At the ML-r2SCAN with spin–orbit coupling level, C2H12N2O7As2 (P-1) shows a linear spin-splitting coefficient for holes of 0.0000 eV Å.

According to ML-r2SCAN with spin–orbit coupling, rubidium cadmium bromide (Rb2CdBr4) (P2_1/c) has a linear spin-splitting coefficient for holes of 0.0000 eV Å.

According to ML-r2SCAN with spin–orbit coupling, Cs2SiI4 (Fm-3m) has a linear spin-splitting coefficient for holes of 0.0000 eV Å.

According to ML-r2SCAN with spin–orbit coupling, C3H5Br2KO4S (P21/c) has a linear spin-splitting coefficient for holes of 0.0000 eV Å.

According to ML-r2SCAN with spin–orbit coupling, BaSn(PO4)2 (P-3) has a linear spin-splitting coefficient for holes of 0.0000 eV Å.

At the ML-r2SCAN with spin–orbit coupling level, LiAg2SbS4 (I-42m) shows a linear spin-splitting coefficient for holes of 0.0926 eV Å.

At the ML-r2SCAN with spin–orbit coupling level, KNaNdTaO5 (P4/nmm) shows a linear spin-splitting coefficient for holes of 0.0000 eV Å.

At the ML-r2SCAN with spin–orbit coupling level, KNaBi2O10 (P-1) shows a linear spin-splitting coefficient for holes of 0.0000 eV Å.